Within ML-r²SCAN, Mo4Gd2O15 [P-1] is found to have an electron density of states mass of 8.1 m_e.